Estimates, from a fitted model

ML-estimated enthalpy of formation [eV/atom]:
AmBr3 is -2.0
USn3PbO10 is -2.2
CaTbPaNiO6 is -3.2
U5Sn3 is -0.29
U4Ag12S13 is -0.78
UCu2 is 0.00
ThBi2Br10 is -1.2
uranium(III) oxide is -3.4
NpTl is -0.17
ThTl3PdNCl6 is -1.3
AcHg2Cl5 is -1.7
UFeS4 is -1.1
UZnO4 [Pbcn] is -2.8
USO5 is -2.4
ThCo2 is -0.25
actinium trihydride is -0.56
Th2B is -0.32
Ca6CuSn3Po is -0.8
RuTh2 is -0.41
ThFe6Al6 is -0.32
PuCl is -1.9
KNpH2O4 is -2.2
UWO5 is -2.9
ThSi2O6 is -3.5